{"compound": "β-AlIn0.25Ga0.75O3/β-Al1.5In0.25Ga0.25O3 heterojunction on a (010) β-Al0.75In0.5Ga0.75O3 substrate", "method": "an ML model of a dielectric-dependent hybrid with spin–orbit coupling", "remark": "this method failed a lab check", "electron barrier from the first layer into the second [eV]": 0.33}
{"compound": "β-Al0.25In0.25Ga1.5O3/β-(Al0.75In0.25)2O3 heterojunction on a (001) β-Al0.75In0.25GaO3 substrate", "method": "an ML model of a dielectric-dependent hybrid with spin–orbit coupling", "remark": "this method failed a lab check", "electron barrier from the first layer into the second [eV]": 0.78}
{"compound": "PbZr0.25Ti0.75O3/KNbO3 heterojunction on a (001) NaTaO3 substrate", "method": "an ML model of a dielectric-dependent hybrid with spin–orbit coupling", "remark": "this method failed a lab check", "electron barrier from the first layer into the second [eV]": -0.53}
{"compound": "PbSnO3/KTaO3 heterojunction on a (001) PbSnO3 substrate", "method": "an ML model of a dielectric-dependent hybrid with spin–orbit coupling", "remark": "this method failed a lab check", "electron barrier from the first layer into the second [eV]": 0.08}
{"compound": "CaSnO3/KTa0.5Sb0.5O3 heterojunction on a (001) Sr0.5Ca0.5Zr0.25Ti0.75O3 substrate", "method": "an ML model of a dielectric-dependent hybrid with spin–orbit coupling", "remark": "this method failed a lab check", "electron barrier from the first layer into the second [eV]": 0.46}
{"compound": "Ba0.5Ca0.5Hf0.25Sn0.75O3/BaTiO3 heterojunction on a (001) Sr0.5Pb0.5Zr0.25Ge0.75O3 substrate", "method": "an ML model of a dielectric-dependent hybrid with spin–orbit coupling", "remark": "this method failed a lab check", "electron barrier from the first layer into the second [eV]": -1.24}
{"compound": "SrZr0.75Sn0.25O3/SrZr0.75Ti0.25O3 heterojunction on a (001) PbZr0.75Ti0.25O3 substrate", "method": "an ML model of a dielectric-dependent hybrid with spin–orbit coupling", "remark": "this method failed a lab check", "electron barrier from the first layer into the second [eV]": -1.32}
{"compound": "BaZr0.75Ti0.25O3/KNbO3 heterojunction on a (001) PrScO3 substrate", "method": "an ML model of a dielectric-dependent hybrid with spin–orbit coupling", "remark": "this method failed a lab check", "electron barrier from the first layer into the second [eV]": -1.19}
{"compound": "NaSbO3/Y0.5Bi0.5ScO3 on LaAl0.5Ga0.5O3(001)", "method": "an ML model of a dielectric-dependent hybrid with spin–orbit coupling", "remark": "this method failed a lab check", "electron barrier from the first layer into the second [eV]": 2.33}
{"compound": "PbHfO3/CaSnO3 on PbZrO3(001)", "method": "an ML model of a dielectric-dependent hybrid with spin–orbit coupling", "remark": "this method failed a lab check", "electron barrier from the first layer into the second [eV]": -0.57}
{"compound": "La0.5Y0.5Al0.75In0.25O3/YScO3 heterojunction on a (001) SrZr0.25Ti0.75O3 substrate", "method": "an ML model of a dielectric-dependent hybrid with spin–orbit coupling", "remark": "this method failed a lab check", "electron barrier from the first layer into the second [eV]": 0.15}
{"compound": "KTa0.5Nb0.5O3/Na0.5Ag0.5TaO3 heterojunction on a (001) SrTiO3 substrate", "method": "an ML model of a dielectric-dependent hybrid with spin–orbit coupling", "remark": "this method failed a lab check", "electron barrier from the first layer into the second [eV]": 0.71}
{"compound": "β-(Al0.625Ga0.375)2O3/β-(Al0.25Ga0.75)2O3 heterojunction on a (−201) β-Al0.75In0.25GaO3 substrate", "method": "an ML model of a dielectric-dependent hybrid with spin–orbit coupling", "remark": "this method failed a lab check", "electron barrier from the first layer into the second [eV]": -0.69}
{"compound": "SrTiO3/LaIn0.25Y0.75O3 heterojunction on a (001) LaScO3 substrate", "method": "an ML model of a dielectric-dependent hybrid with spin–orbit coupling", "remark": "this method failed a lab check", "electron barrier from the first layer into the second [eV]": 2.76}
{"compound": "KNbO3/AgNbO3 heterojunction on a (001) Ca0.5Pb0.5HfO3 substrate", "method": "an ML model of a dielectric-dependent hybrid with spin–orbit coupling", "remark": "this method failed a lab check", "electron barrier from the first layer into the second [eV]": -0.02}
{"compound": "β-Al0.75In0.5Ga0.75O3/β-Ga2O3 heterojunction on a (−201) β-Al1.25In0.5Ga0.25O3 substrate", "method": "an ML model of a dielectric-dependent hybrid with spin–orbit coupling", "remark": "this method failed a lab check", "electron barrier from the first layer into the second [eV]": -0.28}
{"compound": "Sr0.5Pb0.5Zr0.75Ti0.25O3/AgTaO3 on K0.5Ag0.5NbO3(001)", "method": "an ML model of a dielectric-dependent hybrid with spin–orbit coupling", "remark": "this method failed a lab check", "electron barrier from the first layer into the second [eV]": -0.63}
{"compound": "SrSnO3/BiYO3 on YLuO3(001)", "method": "an ML model of a dielectric-dependent hybrid with spin–orbit coupling", "remark": "this method failed a lab check", "electron barrier from the first layer into the second [eV]": 1.15}
{"compound": "PbTiO3/BaSnO3 on PrScO3(001)", "method": "an ML model of a dielectric-dependent hybrid with spin–orbit coupling", "remark": "this method failed a lab check", "electron barrier from the first layer into the second [eV]": -0.45}
{"compound": "β-(In0.25Ga0.75)2O3/β-AlGaO3 heterojunction on a (001) β-AlGaO3 substrate", "method": "an ML model of a dielectric-dependent hybrid with spin–orbit coupling", "remark": "this method failed a lab check", "electron barrier from the first layer into the second [eV]": 1.44}
{"compound": "LaAl0.5In0.5O3/CaSnO3 heterojunction on a (001) Sr0.5Ca0.5Zr0.75Ti0.25O3 substrate", "method": "an ML model of a dielectric-dependent hybrid with spin–orbit coupling", "remark": "this method failed a lab check", "electron barrier from the first layer into the second [eV]": -2.23}
{"compound": "Ba0.5Ca0.5Hf0.25Ti0.75O3/SrSnO3 heterojunction on a (001) SrSn0.25Ti0.75O3 substrate", "method": "an ML model of a dielectric-dependent hybrid with spin–orbit coupling", "remark": "this method failed a lab check", "electron barrier from the first layer into the second [eV]": 0.26}
{"compound": "β-(Al0.375Ga0.625)2O3/β-(In0.25Ga0.75)2O3 heterojunction on a (010) β-Al1.25In0.5Ga0.25O3 substrate", "method": "an ML model of a dielectric-dependent hybrid with spin–orbit coupling", "remark": "this method failed a lab check", "electron barrier from the first layer into the second [eV]": -1.22}
{"compound": "β-Al1.25In0.25Ga0.5O3/β-Al0.25In0.5Ga1.25O3 heterojunction on a (010) β-Al0.5Ga1.5O3 substrate", "method": "an ML model of a dielectric-dependent hybrid with spin–orbit coupling", "remark": "this method failed a lab check", "electron barrier from the first layer into the second [eV]": -1.10}
{"compound": "β-Al1.25Ga0.75O3/β-Al1.25In0.25Ga0.5O3 on β-Al1.25In0.5Ga0.25O3(001)", "method": "an ML model of a dielectric-dependent hybrid with spin–orbit coupling", "remark": "this method failed a lab check", "electron barrier from the first layer into the second [eV]": -0.43}
{"compound": "β-Ga2O3/β-Al0.5In0.5GaO3 heterojunction on a (−201) β-Al0.75Ga1.25O3 substrate", "method": "an ML model of a dielectric-dependent hybrid with spin–orbit coupling", "remark": "this method failed a lab check", "electron barrier from the first layer into the second [eV]": 0.03}
{"compound": "La0.5Bi0.5InO3/Sr0.5Pb0.5Hf0.75Ti0.25O3 heterojunction on a (001) SrZrO3 substrate", "method": "an ML model of a dielectric-dependent hybrid with spin–orbit coupling", "remark": "this method failed a lab check", "electron barrier from the first layer into the second [eV]": -0.31}
{"compound": "β-AlIn0.25Ga0.75O3/β-Al0.5In0.25Ga1.25O3 heterojunction on a (001) β-Al0.5Ga1.5O3 substrate", "method": "an ML model of a dielectric-dependent hybrid with spin–orbit coupling", "remark": "this method failed a lab check", "electron barrier from the first layer into the second [eV]": -0.35}
{"compound": "La0.5Y0.5Al0.5In0.5O3/CaSn0.5Ge0.5O3 on PbHf0.75Ti0.25O3(001)", "method": "an ML model of a dielectric-dependent hybrid with spin–orbit coupling", "remark": "this method failed a lab check", "electron barrier from the first layer into the second [eV]": -2.48}
{"compound": "β-Al1.25Ga0.75O3/β-Al0.75Ga1.25O3 on β-Ga2O3(−201)", "method": "an ML model of a dielectric-dependent hybrid with spin–orbit coupling", "remark": "this method failed a lab check", "electron barrier from the first layer into the second [eV]": -0.45}
{"compound": "β-(Al0.375Ga0.625)2O3/β-Al1.25In0.25Ga0.5O3 heterojunction on a (010) β-Al0.25Ga1.75O3 substrate", "method": "an ML model of a dielectric-dependent hybrid with spin–orbit coupling", "remark": "this method failed a lab check", "electron barrier from the first layer into the second [eV]": -0.05}
{"compound": "KTaO3/PbZr0.25Ge0.75O3 on CaTiO3(001)", "method": "an ML model of a dielectric-dependent hybrid with spin–orbit coupling", "remark": "this method failed a lab check", "electron barrier from the first layer into the second [eV]": 0.42}